Rough figures, taken from calculations and perturbed at random

We ran approximate HSE06 on the Ga_Al-H_i complex in α-Al2O3 (remark: some electrons of Ga_Al–H_i(-2) may be the host's own; Ga_Al–H_i(-3) has rearranged away from the named sites; some electrons of Ga_Al–H_i(-3) may be the host's own) and found that its transition level above valence band (-2/-3) is 7.72 eV.
When Mg on the Hf sublattice and C on the O sublattice side by side in monoclinic HfO2 (P21/c) is calculated with approximate HSE06, the transition level for +2/+1 relative to the VBM is 3.36 eV.
We ran approximate HSE06 on N at a C site beside C on the Si site in 3C-SiC (F-43m) and found that its binding energy of the neutral pair is 0.27 eV.